Estimates for ideal, clean interfaces

| crystal | functional | W_sep [J m⁻²] |
|---|---|---|
| R3c BiFeO3(11-20) on Cc Ga2Se3(010) | ML-predicted r2SCAN+rVV10 | 1.2 |